Machine-learning estimates, not calculations

## monoclinic HfO2, niobium atom occupying a hafnium site next to titanium substituting for hafnium
ML-estimated HSE06 results
remark: shallow levels aren't counted
ε(0/-1) measured down from the conduction band edge: 1.69 eV